Task: estimate the ML-r²SCAN+rVV10 result for amorphous Si51P49 oxynitride with 29% N (remark: a learned potential made the glass).
Answer: energy of formation ΔE_f -2.09 eV atom⁻¹